The numbers that follow are not calculations or measurements: all are machine-learned estimates of what the specified method would give. Some random noise has been added.

The predicted relaxed interfacial work of separation for Pd (001) on Al2O3 (11-20) (corundum type) with 1.3e15 Mg atoms per square centimetre where the two meet (remark: not checked against measurements), using estimated r²SCAN, is 1.4 J/m2.
For Bi on Si's site next to Sb on Si's site in zinc-blende SiGe (F-43m, an ordered alloy), we find the estimated HSE pairing energy (> 0 is attractive) for neutral defects to be 0.1 eV.
We report the estimated HSE Eb (energy released on pairing) for neutral defects for the H_i-Ag_Zr associate in HfZrO4 (No. 7, an ordered alloy) as 4.4 eV.
In the estimated r²SCAN description of the Ta2AlC/Si (001) heterointerface hosting the Sc interstitial (remark: an idealized interface), the segregation energy is -2.0 eV.
What does estimated HSE give for the binding energy of the complex for neutral defects (positive = bound) of Au_{i}-As_{N} in alpha-GaN? 0.1 eV.
When the ErS/Si (111) heterointerface hosting one Mn atom in an interstitial position (remark: an idealized interface) is treated with estimated r²SCAN, the dopant segregation energy is -0.9 eV.
For Cr at an interstitial site at the interface that SiGe (110) forms with Fe3Si (remark: an idealized interface), the interfacial dopant segregation energy expected from estimated r²SCAN is about -3.34 eV.
In the estimated r²SCAN description of a film of Rh (111) on orthorhombic perovskite-structured LaScO3 (001) with Ti at a dose of 1.1e15 cm^-2 at the interface (remark: not checked against measurements), the interfacial work of separation is about 2.19 J/m2.
The solute segregation energy (energy with the dopant at its preferred interface site less that with it in the semiconductor) that estimated r²SCAN assigns to substitutional As on the Ge site at the boundary between Ge (001) and a film of a-Tm0.9Zn0.1O1.45 (remark: an idealized interface; a learned potential made the glass) is -0.8 eV.
For a layer of Cd (0001) on a substrate of MnP-structured NiGe (111) with Mn at 0.45 monolayer coverage sandwiched between them (remark: not checked against measurements), estimated r²SCAN gives the relaxed work of separation (impurity left on the energetically preferred surface) as 1.39 J/m2.
The short answer is that the estimated r²SCAN film-substrate work of separation (including relaxation, with the impurity remaining on the surface where it is more stable) for Sn (100) on CuAl2-structured Mo2B (101) with 2.5 O atoms per square nanometre between them (remark: not checked against measurements) is 1.87 J/m2.
Estimated HSE predicts the E_bind (energy cost of separating the pair) for neutral defects for a F–vacancy defect pair (F_i–V_As) in gallium(III) arsenide to be 3.6 eV.
At the estimated HSE level, the binding energy (drop in energy from two distant neutral defects to one neutral pair) for Be substituting for W in the first coordination shell of Br occupying one Se site in single-layer WSe2 is 2.66 eV.
The estimated r²SCAN+rVV10 interfacial work of separation for the Au (111)/CrB-structured VB (101) junction incorporating a sheet density of 8.9e14 N atoms per cm² (remark: this method has passed no lab check, and failed one on pairs that react) is 0.88 J/m2.
For a system consisting of the Ni (001)/lithium niobate-structured LiTaO3 (11-20) junction incorporating 12.3 atoms of Al per square nanometre (remark: this method failed a lab check: a work of adhesion's change between two substrates), the estimated r²SCAN+rVV10 work of separation (relaxed separated slabs minus the joined interface, per unit area, with the impurity on its preferred side) is about 1.96 J/m2.
